These calculated values have been blurred a little, so none is exact

Compound & Space group & System & Theory & Remark & Result \\
\hline
HfO2 & Pca21 & F on O's site next to Si on Hf's site & approximate HSE06 & - & +1/-1 charge-state transition energy above the VBM 4.88 eV \\
HfSiO4 & I41/amd & Si-on-Hf substitution adjacent to an empty Hf lattice site & approximate HSE06 & Si_Hf–v_Hf(-4) may not be converged & transition level above valence band (-2/-4) 1.9 eV \\
wurtzite GaN & - & C on Ga's site next to C on Ga's site & approximate HSE06 & - & +3/+2 ionization level above the VBM 0.74 eV \\
wurtzite ZnO & - & Cu on Zn's site next to Na on Zn's site & approximate HSE06 & - & ε(0/-1) − E_V 0.33 eV \\
rhombohedral LaAlO3 & R-3c & substitutional Ca on the La sublattice beside Ca in place of one La atom & approximate HSE06 & - & 0/-1 level relative to the VBM 0.56 eV \\
monoclinic ZrO2 & - & Si-on-Zr substitution directly beside substitutional Ti on the Zr site & approximate HSE06 & the host may rearrange around Si_Zr–Ti_Zr(+2) & thermodynamic +2/+1 level above the valence band 0.25 eV \\
bulk 2H-MoS2 & - & O on the S sublattice and the C-on-S substitution side by side & approximate HSE06 & C_S–O_S(-1) has its parts in two layers; at or just beyond a band edge in HSE06 & energy of the -1/-2 transition above the valence band top 1.65 eV \\
α-quartz GeO2 & P3121 & Hf substituting for Ge and one H atom in an interstitial position side by side & approximate HSE06 & the host may rearrange around Hf_Ge–H_i(-1) & transition level above valence band (+1/-1) 4.92 eV \\
α-Al2O3 & - & complex of a C_O substitution and Zn substituting for Al & approximate HSE06 & C_O–Zn_Al(+3) has rearranged away from the named sites & E(+3/+2) − E_VBM 2.42 eV \\
InGaZnO4 & P2/m & N_O substitution paired with interstitial F, an ordered alloy & approximate HSE06 & N_O–F_i can rearrange into a lower defect & energy of the -1/-2 transition above the valence band top 2.71 eV \\
4H-SiC & - & Cl_C-Mg_Si complex & approximate HSE06 & at or just beyond a band edge in HSE06 & E(+2/+1) − E_VBM 0.03 eV \\
HfZrO4 & Pc & Ga on the Hf sublattice directly beside the W-on-Hf substitution, an ordered alloy & approximate HSE06 & a level of Ga_Hf–W_Hf may be missing & transition level above valence band (-1/-2) 4.44 eV \\